Q: What does ML-HSE06 with spin–orbit coupling give for ZnSe0.6875Te0.3125/Zn0.6875Cd0.3125Se0.5625Te0.4375 on AlAs0.75Sb0.25(001) (remark: this method failed a lab check)?
A: The hole barrier from ZnSe₀.₆₈₇₅Te₀.₃₁₂₅ into Zn₀.₆₈₇₅Cd₀.₃₁₂₅Se₀.₅₆₂₅Te₀.₄₃₇₅ is -0.17 eV.

Task: estimate the ML-HSE06 with spin–orbit coupling result for the Ge/In₀.₁₂₅Al₀.₈₇₅P₀.₆₂₅Sb₀.₃₇₅ interface on a (110) Si₀.₅Ge₀.₅ substrate (remark: this method failed a lab check).
Answer: hole barrier from Ge into In₀.₁₂₅Al₀.₈₇₅P₀.₆₂₅Sb₀.₃₇₅ 0.64 eV

Task: estimate the ML-HSE06 with spin–orbit coupling result for the HgₓZn₁₋ₓTe (x = 0.25)/InAs interface on a (001) InAs substrate (remark: this method failed a lab check).
Answer: hole barrier from Hg₀.₂₅Zn₀.₇₅Te into InAs 0.15 eV

Task: estimate the ML-HSE06 with spin–orbit coupling result for the Hg₀.₃₁₂₅Zn₀.₆₈₇₅Se₀.₃₇₅Te₀.₆₂₅/AlSb interface on a (001) Cd₀.₈₁₂₅Mg₀.₁₈₇₅Te substrate (remark: this method failed a lab check).
Answer: hole barrier from Hg₀.₃₁₂₅Zn₀.₆₈₇₅Se₀.₃₇₅Te₀.₆₂₅ into AlSb -0.17 eV

Task: estimate the ML-HSE06 with spin–orbit coupling result for the AlAs₁₋ₓSbₓ (x = 0.4375)/Al₀.₃₁₂₅Ga₀.₆₈₇₅As₀.₅Sb₀.₅ interface on a (001) InAs substrate (remark: this method failed a lab check).
Answer: hole barrier from AlAs₀.₅₆₂₅Sb₀.₄₃₇₅ into Al₀.₃₁₂₅Ga₀.₆₈₇₅As₀.₅Sb₀.₅ -0.34 eV

Task: estimate the ML-HSE06 with spin–orbit coupling result for the InAs/AlAs₁₋ₓSbₓ (x = 0.875) interface on a (001) ZnTe substrate (remark: this method failed a lab check).
Answer: hole barrier from InAs into AlAs₀.₁₂₅Sb₀.₈₇₅ -0.16 eV

Task: estimate the ML-HSE06 with spin–orbit coupling result for the In₀.₁₈₇₅Al₀.₀₆₂₅Ga₀.₇₅N/AlN interface on a (0001) GaN substrate (remark: this method failed a lab check).
Answer: hole barrier from In₀.₁₈₇₅Al₀.₀₆₂₅Ga₀.₇₅N into AlN 0.70 eV

Task: estimate the ML-HSE06 with spin–orbit coupling result for the GaAs₁₋ₓSbₓ (x = 0.5)/GaAs interface on a (001) In₀.₉₃₇₅Al₀.₀₆₂₅As substrate (remark: this method failed a lab check).
Answer: hole barrier from GaAs₀.₅Sb₀.₅ into GaAs 0.13 eV

Task: estimate the ML-HSE06 with spin–orbit coupling result for the InₓAl₁₋ₓP (x = 0.9375)/AlAs interface on a (001) GaAs substrate (remark: this method failed a lab check).
Answer: hole barrier from In₀.₉₃₇₅Al₀.₀₆₂₅P into AlAs 0.19 eV

Q: What does ML-HSE06 with spin–orbit coupling give for the InₓGa₁₋ₓSb (x = 0.0625)/In₀.₃₇₅Al₀.₁₈₇₅Ga₀.₄₃₇₅Sb interface on a (001) GaSb substrate (remark: this method failed a lab check)?
A: The hole barrier from In₀.₀₆₂₅Ga₀.₉₃₇₅Sb into In₀.₃₇₅Al₀.₁₈₇₅Ga₀.₄₃₇₅Sb is -0.02 eV.

Q: What does ML-HSE06 with spin–orbit coupling give for AlP0.6875Sb0.3125/In0.9375Ga0.0625As0.1875P0.8125 on GaAs(001) (remark: this method failed a lab check)?
A: The hole barrier from AlP₀.₆₈₇₅Sb₀.₃₁₂₅ into In₀.₉₃₇₅Ga₀.₀₆₂₅As₀.₁₈₇₅P₀.₈₁₂₅ is 0.04 eV.

Q: What does ML-HSE06 with spin–orbit coupling give for the In₀.₅₆₂₅Al₀.₄₃₇₅As₀.₃₁₂₅Sb₀.₆₈₇₅/In₀.₀₆₂₅Al₀.₆₂₅Ga₀.₃₁₂₅As interface on a (001) In₀.₆₂₅Al₀.₃₇₅As substrate (remark: this method failed a lab check)?
A: The hole barrier from In₀.₅₆₂₅Al₀.₄₃₇₅As₀.₃₁₂₅Sb₀.₆₈₇₅ into In₀.₀₆₂₅Al₀.₆₂₅Ga₀.₃₁₂₅As is 0.71 eV.

Q: What does ML-HSE06 with spin–orbit coupling give for the Ge/Si₁₋ₓGeₓ (x = 0.875) interface on a (001) Si substrate (remark: this method failed a lab check)?
A: The hole barrier from Ge into Si₀.₁₂₅Ge₀.₈₇₅ is 0.14 eV.

Q: What does ML-HSE06 with spin–orbit coupling give for the InAs₁₋ₓPₓ (x = 0.0625)/GaSb interface on a (001) InP substrate (remark: this method failed a lab check)?
A: The hole barrier from InAs₀.₉₃₇₅P₀.₀₆₂₅ into GaSb is -0.72 eV.

Task: estimate the ML-HSE06 with spin–orbit coupling result for the AlₓGa₁₋ₓSb (x = 0.1875)/AlₓGa₁₋ₓSb (x = 0.25) interface on a (001) GaSb substrate (remark: this method failed a lab check).
Answer: hole barrier from Al₀.₁₈₇₅Ga₀.₈₁₂₅Sb into Al₀.₂₅Ga₀.₇₅Sb 0.03 eV

Q: What does ML-HSE06 with spin–orbit coupling give for the GaSb/CdS₀.₆₂₅Se₀.₃₁₂₅Te₀.₀₆₂₅ interface on a (110) AlAs₀.₁₈₇₅Sb₀.₈₁₂₅ substrate (remark: this method failed a lab check)?
A: The hole barrier from GaSb into CdS₀.₆₂₅Se₀.₃₁₂₅Te₀.₀₆₂₅ is 1.63 eV.